| Crystal | Symmetry | System | Method | Remark | Result |
|---|---|---|---|---|---|
| B2Co3 (10-12) surface | No. 194 | - | ML-r²SCAN+rVV10 | - | surface energy 2.96 J/m2 |
| In2NiO5 | No. 62 | - | ML-HSE06 | - | estimated band gap 1.65 eV |
| amorphous SiO2/HfO2 interface modified by an oxide layer of 50 at.% Gd and 50 at.% Lu on a cation basis | - | - | ML-r2SCAN | a learned potential made the glass; this method failed a lab check; the HfO2 is largely crystalline | threshold shift -0.345 V |
| amorphous Co64P17Ni19 | - | - | ML-r2SCAN | a learned potential made the glass | density 8.26 g/cm³ |
| CoCrF6 | P-1 | - | ML-r²SCAN+U | - | mean electron mass 9.8 m_e |
| MgPd2Sr2 | No. 71 | - | ML-r2SCAN | - | plasma frequency 4.57 eV |
| Au2K2S4Sn | No. 2 | N_S defect | ML-DD-RSH-CAM | further charges may be stable | transition level above valence band (0/-1) 2.14 eV |
| ZrRu2 on ZnS(110) | - | - | ML-r2SCAN | - | interface energy 0.27 J/m² |
| Y2Au/H-terminated diamond(111) Schottky contact | - | - | ML-r²SCAN with HSE06 band edges | this method failed a lab check | electron barrier 3.58 eV |
| AgHgAlF6 | P-31c | - | ML-HSE06 | - | estimated band gap 2.90 eV |
| Sc3CoC4/BP(110) Schottky contact | - | - | ML-r2SCAN | - | interface energy 0.63 J/m² |
| CuGaSSe | No. 24 | Be_Ga defect | ML-HSE06 | further charges may be stable | transition level above valence band (+1/0) 0.01 eV |